Surrogate-model predictions

Within ML-estimated r2SCAN+rVV10, the Fm-3m TbAs(100)/F-43m ZnTe(110) interface (remark: this method failed a lab check: work of separation) is found to have a separation work of 0.63 J/m^2.

Within ML-estimated r2SCAN+rVV10, Pm-3m SmRh(100) on Cmc21 Bi2SiO5(100) (remark: this method failed a lab check: work of separation) is found to have a separation work of 3.14 J/m^2.